Learned estimates of DFT results

Compound, Symmetry, Method, Result
ordered Hf0.5Ti0.5Fe, P4/mmm, ML-DFT (r2SCAN), formation energy from the elements -0.13 eV atom⁻¹
Ti2ZnBaN4, P2_13, ML-r2SCAN and PBEsol+U, static dielectric constant 20.5
GaRhSb2O8, Imm2, ML-hybrid DFT (HSE06), predicted bandgap energy 2.14 eV
Ni2La6N, P2_1/c, ML-DFT (r2SCAN), plasma energy 1.71 eV